Crystal & Method & Remark & n-type Schottky barrier [eV] \\
\hline
Ti$_2$GaN(0001) deposited on Ge(111) & ML-r2SCAN+rVV10 with HSE06 band edges & this method failed a lab check & 0.57 \\
LuMg(100) deposited on CuInO$_2$(11$\bar{2}$0), fit 2 & ML-r2SCAN+rVV10 with HSE06 band edges & this method failed a lab check & 0.01 \\
LaTe(100) deposited on K$_2$Se$_3$(010) & ML-r2SCAN+rVV10 with HSE06 band edges & this method failed a lab check & 0.17 \\
Pm-3m FeNi3(110) on I4/mmm CsAuCl3(112) & ML-r2SCAN+rVV10 with HSE06 band edges & this method failed a lab check & 0.01 \\
Fm-3m HfN(100) on Fm-3m HfO2(111) & ML-r2SCAN+rVV10 with HSE06 band edges & this method failed a lab check & 0.75 \\
PtSb(10$\bar{1}$1) deposited on MnF$_2$(100) & ML-r2SCAN+rVV10 with HSE06 band edges & this method failed a lab check & 2.74 \\
Cmcm YGe3(001) on P21/m TiS3(001) & ML-r2SCAN+rVV10 with HSE06 band edges & this method failed a lab check & 0.22 \\
Cu(100) deposited on monoclinic Ga$_2$O$_3$(100) & ML-r2SCAN+rVV10 with HSE06 band edges & this method failed a lab check & 0.26 \\